Approximate values from a learned model for real and hypothetical materials

ML-r²SCAN+rVV10 run on glassy B0.5Al0.21Ba0.19Zr0.1Ox (remark: a learned potential made the glass) finished: Young's modulus = 55 GPa
ML-r²SCAN+rVV10 run on Li6PAuSe10 (space group P-1, triclinic), (110) facet, from the bulk band edges finished: ionization energy = 5.5 eV
ML-r²SCAN+rVV10 run on Cu3Au (111)–1L tungsten disulfide interface finished: unrelaxed work of separation = 0.7 J/m²
ML-r2SCAN run on LiBa2GeSe4 (space group P2/m, monoclinic) finished: plasma frequency = 2.0 eV
ML-r²SCAN+rVV10 run on monolayer WSSe (S side down) on TiS2 finished: unrelaxed work of separation = 0.3 J/m²
ML-HSEsol run on Cs3KSn4P4 (space group P63mc) finished: predicted band gap = 1.1 eV
ML-HSE06 with spin–orbit coupling run on Al0.6875Ga0.3125As/Al0.125Ga0.875As on Al0.3125Ga0.6875As(001) (remark: this method failed a lab check) finished: electron barrier from the first layer into the second = -0.2 eV
ML-r2SCAN run on Sr3Ti–a-SiO2 interface (remark: a learned potential made the glass) finished: unrelaxed work of separation = 3.1 J/m²
ML-r²SCAN+rVV10 run on glassy Si0.47Al0.34La0.19Ox (remark: a learned potential made the glass) finished: formation energy = -3.2 eV/atom
ML-r²SCAN+rVV10 with HSE06 band edges run on Cu(001) on Ga2O3(11−20) (corundum structure) finished: electron barrier = 0.8 eV
ML-r2SCAN run on indium phosphide (110) covered by gadolinium finished: interface energy = -3.7 J/m²
ML-r2SCAN run on K2TiO3 (potassium metatitanate) (space group Pnma, orthorhombic), V_O^0, O-rich finished: defect formation energy = 6.0 eV
ML-r2SCAN run on Sc2PdBi8 (space group P4/mmm, tetragonal), (113) facet finished: work function = 4.1 eV
ML-r2SCAN run on Y3Hf2Ge10Ir9 (space group P6/mmm, hexagonal) finished: plasma frequency = 3.1 eV
ML-r²SCAN+rVV10 run on Ag4HfSe4 (space group I-42m, tetragonal), (001) facet finished: ionization energy = 5.9 eV
ML-r2SCAN run on HgGeF6 (space group I-42m, tetragonal) finished: static permittivity = 8